ML-DFT-r2SCAN predicts that BeNi₂Fe (space group R-3m, No. 166) has a rms Fermi velocity of 4.56 ×10⁵ m/s.
ML-DFT-r2SCAN gives Mn4Al3Ni15Ge4 (space group Im-3m) a rms Fermi velocity of 3.03 ×10⁵ m/s.
ML-DFT-r2SCAN predicts that AuSc₃O (space group Imma, No. 74) has a rms Fermi velocity of 2.63 ×10⁵ m/s.
ML-DFT-r2SCAN gives Sc₂GeCu (space group Amm2, No. 38) a rms Fermi velocity of 3.43 ×10⁵ m/s.